# Estimates from a network trained on simulations for materials that may not exist

We ran ML-r2SCAN+rVV10 and r2SCAN on Sr2SeS (space group R-3m) and found that its hole polaron mass is 1.21 m_e. When tetragonal BaSi2S5 (space group I-42m) is calculated with ML-r2SCAN, the hole polaron mass is 3.67 m_e.